Calculated results with some random noise added

approximate HSE06 gives N(i) [0] in bulk 2H-WS2 (unpaired electrons: 1) a diffusion barrier (within the (0 0 1) plane) of 2.81 eV.

approximate HSE06 gives Al(i), q = +1 in SnO (space group P4/nmm) (tetragonal) (remark: r2SCAN's barrier changed by +0.39 eV from the smaller supercell to the larger, so it may not be converged in the cell's size) a kinetic barrier to long-range diffusion (within the (0 0 1) plane) of 1.77 eV.

approximate HSE06 predicts that interstitial As with charge -1 in zinc-blende ZnSe (remark: In r2SCAN, at the highest saddle, a mostly filled level lies 0.18 eV above the host's conduction edge, so with that method's gap the defect may not hold this charge there) has a kinetic barrier to long-range diffusion (in all three dimensions) of 0.79 eV.

approximate r2SCAN gives Zn(i), q = 0 in Cu2O (cuprite) a kinetic barrier to long-range diffusion (in all three dimensions) of 0.7 eV.

approximate r2SCAN predicts that migration of interstitial S in Sc2O3 (space group Ia-3) (bixbyite, charge -2) (remark: In r2SCAN a form with the displaced host atom further from the guest, or the host further rearranged, lies up to 1.1 eV below the lowest compact form) has an activation energy for migration (in all three dimensions) of 1.59 eV.

approximate r2SCAN predicts that Fe on interstitial sites in the +3 charge state in Y3Al5O12 (garnet, unpaired electrons: 5) has a migration barrier (in all three dimensions) of 1.03 eV.

approximate r2SCAN predicts that migration of interstitial H in Y2O3 (space group Ia-3) (bixbyite, charge -1) (remark: The lowest form's or the saddle's largest moves, in the smaller cell and then in HSE06, add up to over 0.8 Å, so HSE06's value is less sure) has a long-range migration barrier (in all three dimensions) of 2 eV.

approximate r2SCAN gives Mn in interstitial configuration in charge state 0 in Si (diamond-cubic, unpaired electrons: 3) (remark: The lowest form's or the saddle's largest moves, in the smaller cell and then in HSE06, add up to over 0.8 Å, so HSE06's value is less sure) a migration energy (in all three dimensions) of 0.67 eV.

approximate HSE06 gives interstitial Co diffusion in Si2N2O (space group Cmc21) (orthorhombic, charge +1, unpaired electrons: 2) a migration enthalpy (along [0 0 1]) of 0.04 eV.

approximate r2SCAN gives In atom at an interstitial site, q = +3 in GeO2 (space group P3121) (α-quartz) a rate-limiting migration barrier (along [0 0 1]) of 0.66 eV.

approximate r2SCAN predicts that vacancy-mediated magnesium diffusion in BeO (space group P63mc) (wurtzite, on Be's site, paired with a vacancy of Be, charge -2) has a migration barrier (within the (0 0 1) plane) of 1.87 eV.

approximate HSE06 predicts that diffusing Be interstitials carrying total charge +2 in In2O3 (bixbyite) has a kinetic barrier to long-range diffusion (in all three dimensions) of 1.89 eV.